# Predictions of a model fitted to DFT for real and hypothetical materials

| Formula | Symmetry | Case | Method | Remark | Result |
|---|---|---|---|---|---|
| tetragonal gadolinium bismuth oxide (GdBi3O6) | P-42m | Co_i defect, in the growth that favours it most | ML-r²SCAN with HSE06 band edges | further charges may be stable | defect formation enthalpy with the Fermi energy at midgap 0.96 eV |
| ZrAg/diamond(110) | - | - | ML-r2SCAN | - | areal energy density of the interface 2.86 J m-2 |
| scheelite-type calcium tungsten oxide | - | - | ML-r²SCANh | without LO-TO splitting | highest phonon wavenumber at q = 0 (without LO–TO splitting) 951 cm⁻¹ |
| monoclinic scandium(III) oxide (Sc2O3) | C2/m | Cu_Sc defect | ML-r²SCAN with HSE06 band edges | further charges may be stable | acceptor level (0/-) above Ev 1.97 eV |
| Ni18H19N2O | C2 | - | ML-HSE06 | - | predicted VBM–CBM gap 0.00 eV |
| tetragonal ordered Zr0.8Ti0.2C | I4/mmm | - | ML-r2SCAN | - | bulk modulus 236 GPa |
| orthorhombic ordered Mg0.5Hg0.5Te | Pmn21 | - | ML-HSEsol | - | total (electronic + ionic) dielectric constant 11.8 |
| monoclinic lanthanum titanium oxide (La2Ti3O9) | C2 | (010) slab, from the bulk band edges | ML-r2SCAN | - | ionization potential 6.29 eV |
| amorphous Y44Al36S20 oxide | - | - | ML-r2SCAN | a learned potential made the glass | energy of formation -3.30 eV atom⁻¹ |
| tetragonal YFeRh4 intermetallic | P4/mmm | - | ML-r2SCAN | - | modulus of elasticity in shear 74 GPa |
| tetragonal OSbTmZn | P4/nmm | - | ML-r2SCAN | - | total (electronic + ionic) dielectric constant 28.0 |
| orthorhombic Fe2Ni7 intermetallic | Cmmm | (021) slab | ML-PBEsol | - | vacuum work function 4.74 eV |
| cubic zinc (Zn) | Im-3m | dilute Sn solute | ML-r2SCAN | - | enthalpy of solution from the pure element 0.88 eV |
| Al3Sc(111) on TaSi2(10−11) (C40 structure) | - | - | ML-r²SCAN+rVV10 | this method failed a lab check | work of separation 2.67 J m-2 |
| 1L-Bi2Te3 supported on Rh(111) | - | - | ML-r²SCAN+rVV10 with HSE06 band edges | this method failed a lab check | Schottky barrier Φn -0.59 eV |
| orthorhombic indium tin oxide (In2SnO5) | Amm2 | - | ML-r2SCAN | - | total (electronic + ionic) dielectric constant 11.4 |